A fitted model's guesses for possibly hypothetical materials (not first-principles results):

According to ML-r2SCAN+rVV10 with HSE06 band edges, Fm-3m PtSn2(111) on Pnma Na2S5(011), fit 3 (remark: this method failed a lab check) has a Schottky barrier to the conduction band of 1.4 eV. According to ML-r2SCAN+rVV10 with HSE06 band edges, a SrSn(010) (Cmcm) contact on V2O5(001) (P21/m) (remark: this method failed a lab check) has a Schottky barrier to the conduction band of 0.3 eV. At the ML-r2SCAN+rVV10 with HSE06 band edges level, an Yb(100) (Fm-3m) contact on Te2YO6(101) (P42/mnm), fit 2 (remark: this method failed a lab check) shows a Schottky barrier to the conduction band of 0.1 eV. At the ML-r2SCAN+rVV10 with HSE06 band edges level, a TaN(11-20) (P-62m) contact on SrGa4O7(100) (C2/c) (remark: this method failed a lab check) shows a Schottky barrier to the conduction band of 1.7 eV.